Surrogate-model predictions

{"formula": "corundum (Al2O3)", "case": "Sn substituting for Al next to interstitial Cr", "xc": "surrogate HSE06", "binding energy of the complex formed via Sn_Al(0) + Cr_i(0) → Sn_Al–Cr_i(0) [eV]": 1.27}
{"formula": "CaF2", "sg": "Fm-3m", "case": "vacancy-mediated Nb diffusion, fluorite-type, on Ca's site, paired with a vacancy of Ca, charge -2", "xc": "ML-estimated r2SCAN", "long-range migration barrier [eV]": 2.42}